# Surrogate-model predictions for possibly hypothetical materials (not first-principles results)

ML-r²SCAN gives Cs2Pb(CO3)2Cl2 (No. 141) an ionic permittivity of 9. ML-r²SCAN predicts that Tl4Ga5Sn (No. 129) has an interband ε2 (3 eV) of 9. ML-r2SCAN+U gives Mg6VS8 (No. 225) a longitudinal sound speed of 6.7 km/s. ML-r2SCAN+rVV10 gives a Zn(0001)/RuO2(100) stack a spacing of 1.6 Å. ML-r²SCAN gives Y5Sc3 (No. 65) a plasmonic quality −ε1/ε2 at 633 nm of 0.3. ML-r²SCAN gives Nb2Au2Ni (No. 65) an interband ε2 (1.5 eV) of 29. ML-r²SCAN predicts that Mn5Pt4Cu4 (No. 87) has a resistivity times mean free path of 22 ×10⁻¹⁶ Ω m². ML-r²SCAN predicts that NaTiBO4 (No. 82) has an electron polaron binding of 381 meV. ML-r²SCAN predicts that Y3AgSn (No. 63) has a transverse sound speed of 2.2 km/s. ML-r²SCAN gives Ca3MoO6 (R-3) (at 300 K) a frequency below which heat is carried (50%) of 64 cm-1. ML-r²SCAN gives Hf4Zn16AgMo15 (No. 123) an estimated band gap with spin-orbit coupling of 0.0 eV. ML-r2SCAN+U predicts that CaMn2(As2O7)2 (P-1) has a mean sound speed of 3.4 km/s. ML-r²SCAN predicts that Ag5Ge2 (No. 63) has an elastic constant (C12) of 75 GPa. ML-r2SCAN with HSE06's shift gives amorphous Ba42Al26Sn26Zn6 oxide (remark: a learned potential made the glass; this method failed a lab check) a refractive index at 633 nm of 1.85. ML-r²SCAN gives MgSc3Mn4AlCo3O24 (No. 149) a magnon bandwidth of 37 meV. ML-r²SCAN gives SrAl2As2 (No. 194) a Young's modulus of 104 GPa. ML-r²SCAN predicts that BaCo2BP (No. 107) has an elastic constant (C44) of 47 GPa. ML-r²SCAN predicts that Sc13Si4C5 (No. 148) has an interband ε2 (0.5 eV) of 20. ML-r²SCAN gives SrPd6Sb (No. 123) an elastic constant (C11) of 164 GPa. ML-r2SCAN+rVV10 predicts that Y3GaS6 (No. 72) has a distance to the next conduction band of 0.3 eV. ML-r²SCAN gives Al4Zn5Sn (No. 129) a lowest plasma frequency of 6.6 eV. ML-r²SCAN predicts that CaSr10Zn2 (No. 69) has a resistivity times mean free path along worst axis of 37 ×10⁻¹⁶ Ω m². ML-r2SCAN+rVV10 gives MgSeO4 (C2/c) (at 300 K) a four phonon percent of heat carrying phonons scattering of 11. ML-r²SCAN predicts that Zr6BeTe2 (P-62m) has an absorption of a small sphere in water (400 to 700 nm) of 15 μm²/μm³.